trigonal Sr2P2TeO9 in P-3c1, No. 165 | ML-r²SCAN | ΔEf: -2.52 eV per atom
CrSi in P63/mmc | ML-r²SCAN | intrinsic resistivity at 300 K: 35.6 uOhm cm
LaAl0.5Sc0.5O3/Ba0.5Sr0.5TiO3 on Ba0.5Sr0.5TiO3(001) | an ML model of a dielectric-dependent hybrid + SOC (remark: this method failed a lab check) | valence band offset (LaAl0.5Sc0.5O3 relative to Ba0.5Sr0.5TiO3): -0.35 eV
amorphous As44Ge13Se43 | ML-r²SCAN+rVV10 (remark: a learned potential made the glass) | formation energy per atom: -0.04 eV per atom
TiO2-Nb2O5-HfO2 glass (molar ratio 51.5:19.8:28.7) | ML-r²SCAN with HSE06's shift (remark: a learned potential made the glass; this method failed a lab check) | estimated optical band gap (Tauc): 4.14 eV
film of cubic yttrium dihydride (111) on ferroelectric orthorhombic hafnium oxide (110) | ML-r²SCAN+rVV10 (remark: this method failed a lab check) | interfacial work of separation: 1.56 J/m^2
film of Mn5Si3-type Y5Si3(0001) on rhombohedral CaSnF6(01-12) | ML-r²SCAN+rVV10 (remark: this method failed a lab check) | interfacial work of separation: 3.83 J/m^2
interface of indium antimonide with Al0.9375Ga0.0625Sb on a (001) InAs substrate | ML-HSE06 + SOC (remark: this method failed a lab check) | valence band offset (InSb relative to Al0.9375Ga0.0625Sb): 0.71 eV
tetragonal Sr2Ba2P2Te in I4/mmm, No. 139, at 300 K | ML-r²SCAN | isotopically pure lattice thermal conductivity: 1.07 W/mK
tetragonal Tl2BiCuSe4 (thallium bismuth copper selenide) in I-4, No. 82 | ML-r²SCAN+rVV10 | ΔEf: -0.28 eV per atom
Ti2ON2 in Cmc21, (100) surface | ML-r²SCAN | surface formation energy: 1.29 J/m^2
monoclinic Mg3Nb3VFe2B in P2/m, No. 10 | ML-r²SCAN | plasma frequency: 2.11 eV
trigonal Mg6NiPd5 intermetallic in P-3m1, No. 164 | ML-r²SCAN | modulus of rigidity: 35.5 GPa
graphite contact to monolayer bismuth oxychloride | ML-r²SCAN+rVV10 | unrelaxed work of adhesion: 0.25 J/m^2
Se68Ga25In7 glass | ML-r²SCAN+rVV10 (remark: a learned potential made the glass) | formation energy per atom: -0.45 eV per atom
film of fergusonite praseodymium niobate (010) on cubic silicon(100), fit 2 | ML-r²SCAN+rVV10 (remark: this method failed a lab check) | interfacial work of separation: 1.05 J/m^2